| crystal | theory | remark | work of separation [J/m²] |
|---|---|---|---|
| Cu(111) on CaZrO3(001) | ML-r2SCAN+rVV10 | this method failed a lab check | 1.10 |
| Pb(001) on Pd-terminated PdCoO2(0001) | ML-r2SCAN+rVV10 | this method failed a lab check | 3.19 |